Estimates, from a fitted model

Each compound, then its ML-estimated rigidity modulus [gigapascals]
Cr0.94Ta0.06Si2: 158
SrDy2Ga2O7: 77
Ba1.2Sr0.8CrO4: 41.5
CaH4WS6: 8.7
MnPdSi (#62): 53
SbSr2N10H3: 19.3
Sb1.8Dy0.2Te3 (#166): 19.4
Al6Cr6C: 84
VNi: 83
Sr0.7Ca0.3TiO3: 105
RuHg2: 34.9
AlNi2Pd3: 62
Bi0.01Mg1.8Si0.49Sn0.5Zn0.2: 38.3
Si0.3Ge0.7O2: 37.4
SmCoB5Te10: 18.2
Cs3Ba5F13: 16.3
Mg2Si0.49Sn0.4Pd0.1Bi0.01: 36.8
Ca2ZnSb2: 24.6
LaAlIr4: 74
CrAlNi: 76
Rh0.98Ti0.02 (#225): 148
Zr1.8Ni2Sn1.2 (#136): 68
Zn0.74Fe0.18Mg0.04Cu0.04Al1.99O4: 101
Cu0.07Ti0.93O2: 78